Estimated by a model fitted to DFT

Compound  Functional  Remark  Result
Cmcm BaPd(111) on P63/mmc Lu(10-10)  ML-estimated r²SCAN+rVV10  -  work of separation (WoS) 2 J/m2
Cu(001) on CoSi2(111) (fluorite structure)  ML-estimated r²SCAN+rVV10  this method has passed no lab check, and failed one on pairs that react  interfacial cleavage energy 3.3 J/m2
R-3m PtCoO2(11-20) on I4/mmm BaO2(110)  ML-estimated r²SCAN+rVV10  this method failed a lab check: work of separation  work of separation (WoS) 1.5 J/m2
Nb(100)/CuAu3(110) interface  ML-estimated r²SCAN+rVV10  -  work of separation (WoS) 4.2 J/m2